Surrogate-model predictions

HfO2 in Pca21, N migration by the interstitial mechanism, polar orthorhombic, charge +5 / ML-predicted HSE06 / rate-limiting migration barrier 1.12 eV
wurtzite GaN, As_N-Y_Ga pair / estimated HSE06 / defect-pair binding energy for As_N(0) + Y_Ga(0) → As_N–Y_Ga(0) -0.37 eV